Neural-network predictions for materials that may not exist.

Crystal & Functional & Band offset VBM(film) − VBM(substrate) [eV] \\
\hline
GaP (110) [F$\bar{4}$3m] with a CaSb$_{2}$O$_{6}$ (10$\bar{1}$1) [P$\bar{3}$1m] overlayer & ML-r2SCAN+rVV10 with HSE06 band edges & -3.27 \\
Al$_{2}$O$_{3}$ (0001) [R$\bar{3}$c] with a Cu$_{2}$O (110) [Pn$\bar{3}$m] overlayer & ML-r2SCAN+rVV10 with HSE06 band edges & 2.48 \\
Al$_{2}$O$_{3}$ (01$\bar{1}$2) [R$\bar{3}$c] with a GaP (111)B [F$\bar{4}$3m] overlayer & ML-r2SCAN+rVV10 with HSE06 band edges & 3.35 \\
KAs (001) [P2$_{1}$2$_{1}$2$_{1}$] with a SrMg$_{2}$Bi$_{2}$ (10$\bar{1}$1) [P$\bar{3}$m1] overlayer & ML-r2SCAN+rVV10 with HSE06 band edges & 0.45 \\
I-42m Ag2BaGeS4(001) on I4/mmm Ca4Sb2O(001) & ML-r2SCAN+rVV10 with HSE06 band edges & -0.98 \\
Fm-3m LiF(100) on R-3m ScAlCO(01-12) & ML-r2SCAN+rVV10 with HSE06 band edges & -6.82 \\
MgWO$_{4}$ (110) [P2/c] with a Ga$_{2}$Te$_{5}$ (121) [I4/m] overlayer & ML-r2SCAN+rVV10 with HSE06 band edges & 3.45 \\
ScAlN$_{2}$ (010) [Pmc2$_{1}$] [wurtzite (10-10)] with a HgCdTe$_{2}$ (112) [P$\bar{4}$m2] [zincblende (110)] overlayer & ML-r2SCAN+rVV10 with HSE06 band edges & 1.03 \\